Estimates, from a fitted model

Each compound, then its ML-estimated bandgap [eV]
GaSb₀.₀₃N₀.₉₇: 2.61
CeOPS₂: 2.03
Sc2CdO4 (Fd-3m): 4.61
aluminum nickel manganese oxide (Al₂NiMnO₆): 2.07
sodium lithium indium sulfide (Na₀.₉₆Li₀.₀₄In₅S₈): 2.24
KSbTe₂: 0.50
zinc bismuth selenide (ZnBi₂Se₄): 0.79
Cs₂Na₀.₃Rb₀.₇YBr₆: 5.36
NdKFTe₄: 0.80
BaSe₀.₁S₀.₉O₄: 7.09
Ba3LaO6Rh: 2.18
Zn0.9Mn0.1N: 1.88
Na0.028Ag0.322Bi0.55I2: 1.75
barium erbium lanthanum sulfide (BaEr₀.₁La₁.₉S₄): 2.81
BGdO₂Te: 2.63
MnAs₄S₇: 1.83
Tm₂(MoO₄)₃: 3.47
LiTa₃(ErO₃)₄: 2.90
Ag3.73Ba6Sn3.27S16: 2.23
ErFeAg6Hg3S9: 1.17
La₀.₂Y₁.₈MnFeO₆: 1.46
Ba₂Zn₀.₁₈Mn₀.₀₂B₂S₅.₂: 3.05
NaGeSb: 0.57
SbTeCl₀.₆Br₀.₄: 1.27